| Formula | Space group | Case | Theory | Remark | Result |
|---|---|---|---|---|---|
| TiV2S2 | Immm, no. 71 | - | ML-r²SCAN, quasi-harmonic to first order | - | mean linear thermal expansion coefficient at 300 K from r2SCAN 10.4 ppm/K |
| strontium lutetium oxide | Pbcn, no. 60 | (111) facet | ML-DFT (r2SCAN) | - | ionization potential 4.67 eV |
| Sc2Sn2S7 | P2_1/c, no. 14 | (102) facet | ML-DFT (r2SCAN) | - | surface formation energy 0.35 J/m2 |
| stack with a mixed oxide of germanium (50%) and thulium (50%) between amorphous SiO2 and amorphous HfO2 at a coverage of 10.9×10¹⁴ cations/cm² | - | - | ML-DFT (r2SCAN) | a learned potential made the glass; this method failed a lab check; the HfO2 is largely crystalline | threshold voltage shift -0.130 V |
| V2NiTe11Se | R-3m, no. 166 | - | ML-r²SCAN+rVV10 | - | plasma frequency 1.93 eV |
| KNaPdS2 | Cmc21 | - | ML-hybrid DFT (HSE06) | - | estimated energy gap 2.06 eV |
| Ba solute in Al at 550 K | - | - | ML-DFT (r2SCAN) | - | grain boundary segregation free energy -2.25 eV |
| Mn2GeB2O8 | P1, no. 1 | - | ML-r²SCAN+U+rVV10 | - | CBM effective mass 4.7 m_0 |
| YCu2 in contact with AlGaAs2(001) | - | - | ML-DFT (r2SCAN) | - | interfacial energy per unit area (γ_int) -0.75 J/m2 |
| YSe(100)/Zn2SiO4(12-3-1) stack, lattice match 2 | - | - | ML-r²SCAN+rVV10 with HSE06 band edges | this method failed a lab check | n-type barrier height 0.58 eV |
| Ag2ZnAl | I4mm, no. 107 | - | ML-DFT (r2SCAN) | - | estimated energy gap 0.00 eV |
| C2CuSi2 | P4/mbm, no. 127 | (100) facet | ML-DFT-PBEsol | - | work function Φ 4.70 eV |
| ZnMg3Se4 | I-42m, no. 121 | - | ML-r²SCAN+rVV10 | - | bulk modulus B 55 GPa |
| interface between crystalline Be and amorphous ZrO2 | - | - | ML-DFT (r2SCAN) | a learned potential made the glass | unrelaxed W_sep 2.25 J/m2 |
| F solute in Ni at 400 K | - | - | ML-DFT (r2SCAN) | - | grain boundary segregation free energy -1.49 eV |
| InAs0.3125P0.6875/GaP on InP(001) | - | - | ML-HSE06 + SOC | this method failed a lab check | barrier height for electrons going from InAs0.3125P0.6875 to GaP 0.17 eV |
| LiUF6 | R-3, no. 148 | - | ML-hybrid DFT (HSE06) | - | electronic contribution to the dielectric constant 2.21 |
| Hf2CrTi3 | R3m | - | ML-DFT (r2SCAN) | - | ΔHf 0.07 eV/atom |
| Be2Fe2Si9Ge | P2_1, no. 4 | - | ML-DFT (r2SCAN) | - | ΔHf -0.01 eV/atom |
| amorphous SiO2/HfO2 with an oxide layer of 75% Ag and 25% U | - | - | ML-DFT (r2SCAN) | a learned potential made the glass; this method failed a lab check; the HfO2 is largely crystalline | threshold voltage shift -0.714 V |
| Ba3Fe2NpO9 | C2/m, no. 12 | - | ML-r²SCAN+U | - | mh* 5.9 m_0 |
| A15 Nb3In | - | (100) facet | ML-BEEF-vdW, on RPBE's structures | - | BEEF-vdW adsorption energy of CO -2.55 eV |
| Y2ZrSc2Ag4S10 | P2, no. 3 | - | ML-r²SCAN+rVV10 | - | mean κ_lat at 300 K with no phonon–isotope scattering (r2SCAN phonon BTE) 0.75 W/(m·K) |
| Ba7BiCu4Ir4O24 | P-4, no. 81 | - | ML-r²SCAN+U | - | ΔHf -1.76 eV/atom |
| YP7 | P2_1/c, no. 14 | (10-2) facet | ML-DFT (r2SCAN) | - | surface formation energy 0.80 J/m2 |
| rubidium chloroplatinate | Fm-3m, no. 225 | Nd substituting for Pt (NdPt) | ML-r²SCAN+rVV10 with HSE06 band edges | further charges may be stable; 4f levels left out | acceptor level (−1/0) above Ev 1.03 eV |
| YSn4Te2 | P-3m1, no. 164 | (0001) facet | ML-DFT (r2SCAN) | - | work function Φ 5.97 eV |
| non-crystalline GeAsSeS (atomic ratio Ge:As:Se:S = 16:9:34:41) | - | - | an ML model of a learned potential | - | density (d) 3.16 g/cm3 |
| Mo2SeS3 | P3m1 | interstitial H | ML-DD-RSH-CAM | further charges may be stable | donor level (0/+1) above Ev 0.98 eV |
| FeHfO3 | R-3, no. 148 | - | ML-r²SCAN+U, with HSE06's ε∞ | - | static dielectric constant κ 16.5 |
| Ba2Pa2O7 | Imma | - | ML-r²SCAN and HSE06 | - | electronic contribution to the dielectric constant 3.79 |
| Sc2Cu3Ca8Al6 | R-3m | - | ML-DFT (r2SCAN) | - | electron-phonon resistivity at 300 K 72 μΩ-cm |